These calculated values have been blurred a little, so none is exact

Interstitial In atoms [+3] in Y3Al5O12 [Ia-3d] (garnet) was studied in approximate r2SCAN, where its energy barrier for diffusion (excluding formation) (in all three dimensions) equals 1.07 eV.

Vacancy-mediated F diffusion in HfSiO4 [I41/amd] (zircon-type, on O's site, paired with a vacancy of O, charge +3) was studied in approximate r2SCAN (remark: The guest and the vacancy have formal charges of one sign, so they may repel, and be kept together only by the definition; The r2SCAN search in 324 sites also met a path whose top is at only about 1.7 eV), where its kinetic barrier to long-range diffusion (in all three dimensions) equals 2.54 eV.

Cr(i)^+3 in polar orthorhombic HfO2 (unpaired electrons: 3) was studied in approximate r2SCAN, where its activation energy for migration (along [0 0 1]) equals 3.38 eV.

Ru in interstitial configuration, q = +1 in orthorhombic Si2N2O (unpaired electrons: 3) was studied in approximate r2SCAN, where its long-range migration barrier (along [0 0 1]) equals 1.09 eV.